tetragonal Ca2Ag3Ga4Sn (P-4m2, No. 115) by ML-DFT-r2SCAN => longitudinal elastic wave velocity (v_l) 3.87 km s⁻¹
triclinic Pb10H10N3 (P-1, No. 2) by ML-r2SCAN + SOC => r2SCAN band gap with spin-orbit coupling 0.49 eV
monoclinic Ca2W2V5 (C2/m, No. 12), neutral vanadium vacancy defect by ML-DFT-r2SCAN => change in net magnetic moment per vacancy 0.919 μB
orthorhombic YHfNi2Zn (Imm2, No. 44) by ML-DFT-r2SCAN => width of the photon-energy range with hyperbolic dispersion 0.000 eV